Machine-learning estimates, not calculations

estimated r2SCAN+rVV10 run on Cu₃Sn(100) grown on CaGeN₂(100) (remark: this method failed a lab check: work of separation) finished: ideal work of separation (W_sep) = 1.76 J/m^2
estimated r2SCAN+rVV10 run on Co₂MnSi(110) grown on calcium zirconate (010) (remark: this method failed a lab check: work of separation) finished: ideal work of separation (W_sep) = 1.39 J/m^2
estimated r2SCAN+rVV10 run on Mn₂Au(110) grown on LaCuO₂(01-12) (remark: this method failed a lab check: work of separation) finished: ideal work of separation (W_sep) = 1.18 J/m^2
estimated r2SCAN+rVV10 run on Ta₄AlC₃(0001) grown on lithium sulfide (111) (remark: this method failed a lab check: work of separation) finished: ideal work of separation (W_sep) = 0.76 J/m^2
estimated r2SCAN+rVV10 run on titanium monoboride (210) grown on tantalum carbide (100) finished: ideal work of separation (W_sep) = 3.79 J/m^2
estimated r2SCAN+rVV10 run on P-1 In4Sn3O12(001) on Fm-3m Li3Sb(111) finished: ideal work of separation (W_sep) = 1.86 J/m^2
estimated r2SCAN+rVV10 run on tantalum dioxide (110) grown on tantalum disilicide (0001) finished: ideal work of separation (W_sep) = 2.02 J/m^2
estimated r2SCAN+rVV10 run on P6/mmm YB2(10-11) on F-43m CdTe(111)B (remark: this method failed a lab check: work of separation) finished: ideal work of separation (W_sep) = 1.42 J/m^2
estimated r2SCAN+rVV10 run on Fm-3m Al(111) on Pna21 MgGeN2(100) (remark: this method failed a lab check: work of separation) finished: ideal work of separation (W_sep) = 1.92 J/m^2
estimated r2SCAN+rVV10 run on Ti₂AlN(10-10) grown on sodium(110) finished: ideal work of separation (W_sep) = 0.78 J/m^2
estimated r2SCAN+rVV10 run on Fm-3m PbS(100) on P41212 SiO2(100) finished: ideal work of separation (W_sep) = 1.74 J/m^2
estimated r2SCAN+rVV10 run on beryllium(0001)/calcium oxide (001) stack (remark: this method failed a lab check: a work of adhesion's change between two substrates) finished: separation work = 0.68 J/m^2
estimated r2SCAN+rVV10 run on FeCo(110) grown on nickel carbide (01-12) finished: ideal work of separation (W_sep) = 4.12 J/m^2
estimated r2SCAN+rVV10 run on nickel subsulfide (10-11) grown on zinc(0001) finished: ideal work of separation (W_sep) = 1.06 J/m^2
estimated r2SCAN+rVV10 run on CuAl(001) grown on Ti₃AlN(110) finished: ideal work of separation (W_sep) = 3.93 J/m^2
estimated r2SCAN+rVV10 run on PtCoO₂(01-12) grown on silver selenate (011) (remark: this method failed a lab check: work of separation) finished: ideal work of separation (W_sep) = 1.16 J/m^2
estimated r2SCAN+rVV10 run on niobium arsenide (001) grown on Pd₁₃Te₃(100) finished: ideal work of separation (W_sep) = 3.7 J/m^2
estimated r2SCAN+rVV10 run on tantalum carbide (100) grown on La₂GeI₂(0001) (remark: this method failed a lab check: work of separation) finished: ideal work of separation (W_sep) = 0.44 J/m^2
estimated r2SCAN+rVV10 run on pentatantalum trisilicide (110) grown on RbLaO₂(0001) (remark: this method failed a lab check: work of separation) finished: ideal work of separation (W_sep) = 0.52 J/m^2
estimated r2SCAN+rVV10 run on beryllium fluoride (10-10) grown on copper indium sulfide (103) finished: ideal work of separation (W_sep) = 0.9 J/m^2
estimated r2SCAN+rVV10 run on P4/mbm Ta3B2(100) on Cmcm LaRh(010) finished: ideal work of separation (W_sep) = 2.61 J/m^2
estimated r2SCAN+rVV10 run on cadmium chloride (0001) grown on Ag₂BaGeS₄(100) finished: ideal work of separation (W_sep) = 0.22 J/m^2
estimated r2SCAN+rVV10 run on ZrRu(110) grown on ZrMo₂(111) finished: ideal work of separation (W_sep) = 4.76 J/m^2
estimated r2SCAN+rVV10 run on SrGa₂Te₄(010) grown on zinc tungstate (110) finished: ideal work of separation (W_sep) = 0.83 J/m^2